Estimated by a model fitted to DFT

3C-SiC (space group F-43m), Al on Si's site next to vanadium (V, which isn't a vacancy) on C's site by ML-predicted HSE06 (remark: shallow levels aren't counted) => transition level below conduction band (+1/0) 1.24 eV
2H-tungsten disulfide, Re substitutional on W neighboring a Li interstitial defect (Re_{W}–Li_{i}) by surrogate HSE06 (remark: shallow levels aren't counted) => transition level below conduction band (+2/+1) 0.99 eV
monoclinic hafnium oxide (space group #14), C substitutional on Hf neighboring an In substitutional on Hf (CHf–InHf) by ML-estimated HSE06 (remark: shallow levels aren't counted) => transition level below conduction band (-3/-5) 0.45 eV
orthorhombic disilicon dinitride oxide (Si2N2O) (space group #36), Ca substitutional on Si neighboring a H interstitial defect (Ca_{Si}–H_{i}) by ML-HSE06 (remark: shallow levels aren't counted) => transition level below conduction band (0/-1) 5.1 eV
cubic Sc2O3 (space group Ia-3), Te on O's site next to Te on O's site by ML-predicted HSE06 (remark: shallow levels aren't counted) => transition level below conduction band (+2/0) 3.33 eV
cubic calcium fluoride, As substitutional on F neighboring a H interstitial defect (As_{F}–H_{i}) by ML-predicted HSE06 (remark: shallow levels aren't counted) => transition level below conduction band (0/-1) 4.73 eV
θ-alumina, N substitutional on O neighboring a P substitutional on O (NO–PO) by ML-estimated HSE06 (remark: shallow levels aren't counted) => transition level below conduction band (+3/+2) 5.51 eV
diamond cubic silicon (space group #227), Cl at a substitutional site neighboring a Fe interstitial defect (Cl_{Si}–Fe_{i}) by surrogate HSE06 (remark: shallow levels aren't counted) => transition level below conduction band (+2/+1) 0.78 eV
hexagonal lanthanum oxide (space group #164), Re substitutional on La neighboring a Sc substitutional on La (ReLa–ScLa) by ML-estimated HSE06 (remark: shallow levels aren't counted) => transition level below conduction band (+2/+1) 2.08 eV
rhombohedral lanthanum aluminate, Hf substitutional on Al neighboring a Mo substitutional on Al (HfAl–MoAl) by ML-HSE06 (remark: shallow levels aren't counted) => transition level below conduction band (+1/0) 0.56 eV
wurtzite GaN (space group P63mc), Fe on Ga's site next to interstitial Ni by ML-HSE06 (remark: shallow levels aren't counted) => transition level below conduction band (+2/+1) 2.67 eV